ML estimates for known or invented materials (not simulated directly).

Calculations on ZrCuGaAl intermetallic [Pmmm] with ML-DFT (r2SCAN) yield a Drude plasma frequency of 5.0 eV.
Calculations on Mg$_7$FeNi$_4$Ru$_2$O$_{16}$ [P$\bar{1}$] with ML-r2SCAN+U yield a formation energy per atom of -2.1 eV per atom.
Calculations on the point defect V$_\text{Zn}^{0}$ in Ta$_3$Rh$_2$Zn$_4$ intermetallic [P$\bar{3}$m1] (Zn-rich) with ML-DFT (r2SCAN) yield a formation enthalpy of 1.2 eV.
Calculations on Ti$_4$Al$_3$Ge$_9$N$_{20}$ [P6mm] with ML-DFT (r2SCAN) yield a formation energy per atom of -0.8 eV per atom.